Estimates for ideal, clean interfaces

Formula; Method; Remark; Work of separation [J/m²]
TaIr3(100) grown on BaMoO4(001); ML-predicted r2SCAN+rVV10; this method failed a lab check: work of separation; 2.1
NdGa2(10-11) grown on Mo2GaC(0001); ML-predicted r2SCAN+rVV10; -; 3.6
Y3Ge5(010) grown on Ta3AlC2(0001); ML-predicted r2SCAN+rVV10; -; 3.3
HfH2(112) grown on Ba2HfS4(001); ML-predicted r2SCAN+rVV10; this method failed a lab check: work of separation; 1.4
PtTe(0001) grown on CaZn2P2(0001); ML-predicted r2SCAN+rVV10; this method failed a lab check: work of separation; 0.9
Pm-3m YZn(111) on Pm-3m NbO(100); ML-predicted r2SCAN+rVV10; -; 3
ScAuSn(100) grown on hexagonal BN(0001); ML-predicted r2SCAN+rVV10; -; 0.3
FeCo(110) grown on NiS(02-21); ML-predicted r2SCAN+rVV10; -; 2.8
As(0001) grown on Ge2Sb2Te5(0001); ML-predicted r2SCAN+rVV10; this method failed a lab check: work of separation; 0.3
Ti2AlC(0001) grown on YNbO4(010); ML-predicted r2SCAN+rVV10; this method failed a lab check: work of separation; 2.5
P4/mmm TiAlN2(001) [rock salt (100)] on I4/mmm Ba2ZrO4(110); ML-predicted r2SCAN+rVV10; this method failed a lab check: work of separation; 1.3
Mo(110) grown on PrHg(100); ML-predicted r2SCAN+rVV10; -; 3.1
Fm-3m Ag(111) on R-3m RbDyS2(0001); ML-predicted r2SCAN+rVV10; this method failed a lab check: work of separation; 0.3
Pnma IrGe(001) on I41/amd TiO2(112); ML-predicted r2SCAN+rVV10; this method failed a lab check: work of separation; 0.9
MoB2(10-14) grown on TiB2(0001); ML-predicted r2SCAN+rVV10; -; 5.5
P4/mmm MnPt(101) on I4/mmm Sr3Ti2O7(001); ML-predicted r2SCAN+rVV10; this method failed a lab check: work of separation; 1.1
PdSe2(001) grown on monoclinic Al2O3(100); ML-predicted r2SCAN+rVV10; -; 0.4
In(110) grown on NiSi3P4(100); ML-predicted r2SCAN+rVV10; this method failed a lab check: work of separation; 1.2
Fm-3m Cu(100) on Pca21 HfO2(110); ML-predicted r2SCAN+rVV10; this method failed a lab check: work of separation; 1.5
YCo5(11-21) grown on Ti(10-10); ML-predicted r2SCAN+rVV10; -; 4.6
ErMg(111) grown on Bi(0001); ML-predicted r2SCAN+rVV10; -; 2.1
ZrAl3(101) grown on Cu(110); ML-predicted r2SCAN+rVV10; -; 3.5
RuAl(100) grown on AlTi4N3(0001); ML-predicted r2SCAN+rVV10; -; 6.1
Ti6O(10-10) grown on HfGeO4(001); ML-predicted r2SCAN+rVV10; this method failed a lab check: work of separation; 3.7
TiIr3(100) grown on MoB2(10-14); ML-predicted r2SCAN+rVV10; -; 4.6
NbB(010) grown on Te(10-10); ML-predicted r2SCAN+rVV10; this method failed a lab check: work of separation; 3.1
Fm-3m NaBr(110) on C2/c Ba2ZnO3(010); ML-predicted r2SCAN+rVV10; -; 0.4
TiAl(110) grown on Cr(110); ML-predicted r2SCAN+rVV10; -; 3.5
HfTe2(0001) grown on Mo5Si3(100); ML-predicted r2SCAN+rVV10; -; 1
Cu3TaS4(110) grown on La2Si2O7(011); ML-predicted r2SCAN+rVV10; -; 1
SrSnO3(010) grown on AuBr(001); ML-predicted r2SCAN+rVV10; -; 0.4
Pm-3m TiIr3(110) on I4/mcm Ir3Si(101); ML-predicted r2SCAN+rVV10; -; 4.9